Estimated by a model fitted to DFT

Formula; Symmetry; Case; Method; Remark; Result
Al2O3; R-3c; W_int(+1), corundum; estimated r2SCAN; -; long-range migration barrier 2.85 eV
bulk hexagonal BN; -; nearest-neighbor pair of a chromium interstitial and a silicon atom occupying a boron site; ML-HSE06; shallow levels aren't counted; +1/0 level relative to the VBM 3.54 eV
diamond-cubic Ge; -; complex of an extra, interstitial Cu atom and a Li atom at an interstitial site; ML-estimated HSE06; -; charge-conserving binding energy for Cu_i(+1) + Li_i(+1) → Cu_i–Li_i(+2) -0.13 eV
4H-SiC; -; Br_Si substitutional defect in the first coordination shell of a single C vacancy; ML-predicted HSE06; -; binding energy (positive if they attract) (Br_Si(+1) + v_C(+2) → Br_Si–v_C(+3)) 1.28 eV
monoclinic ZrO2; -; first-neighbour pair formed by Ca at a site normally held by Zr and the Mg_Zr substitutional defect; ML-predicted HSE06; shallow levels aren't counted; thermodynamic 0/-2 level above the valence band 1.33 eV
Si; Fd-3m; interstitial Sb diffusion, diamond-cubic, charge -1; estimated r2SCAN; -; diffusion barrier 0.91 eV
alpha-quartz SiO2; P3221; one C atom in an interstitial position as a nearest neighbour of the Sn-on-Si substitution; ML-predicted HSE06; shallow levels aren't counted; transition level for 0/-1 relative to the VBM 5.18 eV
HfO2; Pca21; Y on Hf's site next to interstitial Be; ML-HSE06; -; neutral-state association energy 3.44 eV